# Learned estimates of DFT results for possibly hypothetical materials

When NbPd₃(101) [I4/mmm] with an Al₂O₃(100) [C2/m] overlayer, coincidence cell 4 is calculated with ML-r2SCAN+rVV10 (remark: this method failed a lab check), the W_sep is 1.5 J/m2. We ran ML-r2SCAN+rVV10 on InP(111)A [F-43m] with a BP(110) [F-43m] overlayer, coincidence cell 3 (remark: this method failed a lab check) and found that its W_sep is 1.4 J/m2. We ran ML-r2SCAN+rVV10 on Pd₂Si(0001) [P-62m] with a Li(100) [Im-3m] overlayer (remark: this method failed a lab check) and found that its W_sep is 2.4 J/m2. When K₂HgO₂(001) [I4/mmm] with a BaWO₄(001) [I4₁/a] overlayer is calculated with ML-r2SCAN+rVV10 (remark: this method failed a lab check), the W_sep is 0.5 J/m2. When Zr(10-11) [P6₃/mmc] with a SrSn(001) [Cmcm] overlayer is calculated with ML-r2SCAN+rVV10 (remark: this method failed a lab check), the W_sep is 2.0 J/m2. We ran ML-r2SCAN+rVV10 on R-3m PtCoO2(0001) on Fm-3m CeO2(111) (remark: this method failed a lab check) and found that its W_sep is 3.0 J/m2. We ran ML-r2SCAN+rVV10 on ZrO₂(100) [P4₂/nmc] with a SrV₂O₆(100) [Pnma] overlayer (remark: this method failed a lab check) and found that its W_sep is 0.5 J/m2. We ran ML-r2SCAN+rVV10 on PbZrO₃(001) [Pbam] with a TiNiSn(110) [F-43m] overlayer (remark: this method failed a lab check) and found that its W_sep is 1.8 J/m2. We ran ML-r2SCAN+rVV10 on Mo₂N(001) [I4₁/amd] with a BaSnO₃(100) [Pm-3m] overlayer (remark: this method failed a lab check) and found that its W_sep is 3.2 J/m2. When NbPd₃(001) [I4/mmm] with a LiPd(10-10) [P-6m2] overlayer is calculated with ML-r2SCAN+rVV10 (remark: this method failed a lab check), the W_sep is 4.1 J/m2. When SrSe(100) [Fm-3m] with a Ti₂C(100) [Fd-3m] overlayer is calculated with ML-r2SCAN+rVV10 (remark: this method failed a lab check), the W_sep is 0.9 J/m2. We ran ML-r2SCAN+rVV10 on P63/mmc Ru(10-10) on P42/mnm TaO2(100), fit 2 (remark: this method failed a lab check) and found that its W_sep is 2.5 J/m2. We ran ML-r2SCAN+rVV10 on Pnma ZrPtGe(100) on Cmm2 V2MoO8(010) (remark: this method failed a lab check) and found that its W_sep is 3.8 J/m2. We ran ML-r2SCAN+rVV10 on CoSn(0001) [P6/mmm] with a FePt(100) [P4/mmm] overlayer (remark: this method failed a lab check) and found that its W_sep is 4.2 J/m2. When TbHg(110) [Pm-3m] with a Pd(111) [Fm-3m] overlayer is calculated with ML-r2SCAN+rVV10 (remark: this method failed a lab check), the W_sep is 3.9 J/m2. When GaN(111)A [F-43m] with an YSi₂(10-11) [P6/mmm] overlayer is calculated with ML-r2SCAN+rVV10 (remark: this method failed a lab check), the W_sep is 2.8 J/m2. When Pm-3m Ca3PN(110) on F-43m SiGe(110) is calculated with ML-r2SCAN+rVV10 (remark: this method failed a lab check), the W_sep is 1.5 J/m2. We ran ML-r2SCAN+rVV10 on TiO₂(100) [P4₂/mnm] with a CdSe(111)A [F-43m] overlayer (remark: this method failed a lab check) and found that its W_sep is 0.4 J/m2. We ran ML-r2SCAN+rVV10 on HfSe₂(0001) [P-3m1] with a Sr₃V₂O₈(0001) [R-3m] overlayer (remark: this method failed a lab check) and found that its W_sep is 0.3 J/m2. When SiO₂(101) [P4₁2₁2] with a Na₂S(111) [Fm-3m] overlayer is calculated with ML-r2SCAN+rVV10 (remark: this method failed a lab check), the W_sep is 1.2 J/m2. We ran ML-r2SCAN+rVV10 on FeSi(100) [P2₁3] with a PdAs₂(100) [Pa-3] overlayer (remark: this method failed a lab check) and found that its W_sep is 2.4 J/m2. We ran ML-r2SCAN+rVV10 on IrAs₃(110) [Im-3] with a MoO₃(100) [Pnma] overlayer (remark: this method failed a lab check) and found that its W_sep is 0.7 J/m2. We ran ML-r2SCAN+rVV10 on GdGaO₃(001) [Pnma] with an Er(0001) [P6₃/mmc] overlayer, coincidence cell 3 (remark: this method failed a lab check) and found that its W_sep is 3.2 J/m2. When LaSb(100) [Fm-3m] with a NaF(100) [Fm-3m] overlayer, coincidence cell 2 is calculated with ML-r2SCAN+rVV10 (remark: this method failed a lab check), the W_sep is 0.4 J/m2. When CuGaS₂(101) [I-42d] with an AlF₃(0001) [R-3c] overlayer is calculated with ML-r2SCAN+rVV10 (remark: this method failed a lab check), the W_sep is 0.8 J/m2. When ZrPtGe(100) [Pnma] with a SrBi₂O₄(100) [C2/m] overlayer, coincidence cell 3 is calculated with ML-r2SCAN+rVV10 (remark: this method failed a lab check), the W_sep is 1.9 J/m2. When YOF(0001) [R-3m] with a ZnSe(110) [F-43m] overlayer is calculated with ML-r2SCAN+rVV10 (remark: this method failed a lab check), the W_sep is 0.4 J/m2. We ran ML-r2SCAN+rVV10 on RuS₂(100) [Pa-3] with a MoSe₂(0001) [P6₃/mmc] overlayer (remark: this method failed a lab check) and found that its W_sep is 0.5 J/m2. When P21/c Pb2O3(10-1) on P-4m2 InGaP2(100) [zincblende (110)] is calculated with ML-r2SCAN+rVV10 (remark: this method failed a lab check), the W_sep is 1.8 J/m2. When Fm-3m TaC(100) on Fd-3m PrPt2(110) is calculated with ML-r2SCAN+rVV10 (remark: this method failed a lab check), the W_sep is 2.5 J/m2. We ran ML-r2SCAN+rVV10 on FeAl₃Si₂(100) [Pbcn] with a NaF(100) [Fm-3m] overlayer (remark: this method failed a lab check) and found that its W_sep is 0.6 J/m2. When CdS(110) [F-43m] with a Pd₃B(001) [Pnma] overlayer is calculated with ML-r2SCAN+rVV10 (remark: this method failed a lab check), the W_sep is 1.4 J/m2.